* Rb4TlBr5 (space group Cmcm): ML-r²SCAN+rVV10 predicted direct gap Eg,dir with spin-orbit coupling included 3.79 eV
* Sr2CdSbAs (space group Cmc2_1): ML-r²SCAN+rVV10 predicted direct gap Eg,dir with spin-orbit coupling included 0.73 eV
* Na3TeF (space group Pm-3m): ML-DFT (r2SCAN) predicted direct gap Eg,dir with spin-orbit coupling included 3.04 eV
* Rb2KLuI6 (space group Fm-3m): ML-r²SCAN+rVV10 predicted direct gap Eg,dir with spin-orbit coupling included 3.76 eV
* K2HgSn (space group Fm-3m): ML-r²SCAN+rVV10 predicted direct gap Eg,dir with spin-orbit coupling included 0.53 eV
* MgBe7Te8 (space group F-43m): ML-hybrid DFT (HSE06) predicted direct gap Eg,dir with spin-orbit coupling included 2.59 eV
* TlTe2IO8 (space group C2/m): ML-DFT (r2SCAN) predicted direct gap Eg,dir with spin-orbit coupling included 2.15 eV
* As2TeS2 (space group P-1): ML-hybrid DFT (HSE06) predicted direct gap Eg,dir with spin-orbit coupling included 1.54 eV
* Sc6Al4Zn3Sn3O24 (space group Fd-3m): ML-DFT (r2SCAN) predicted direct gap Eg,dir with spin-orbit coupling included 3.96 eV
* Ac2HfN2S2 (space group I4/mmm): ML-hybrid DFT (HSE06) predicted direct gap Eg,dir with spin-orbit coupling included 1.82 eV
* Rb4Ba2SiP4 (space group Cc): ML-hybrid DFT (HSE06) predicted direct gap Eg,dir with spin-orbit coupling included 1.50 eV
* Zn2TeSe (space group R3m): ML-GW (G0W0@r²SCAN) predicted direct gap Eg,dir with spin-orbit coupling included 1.61 eV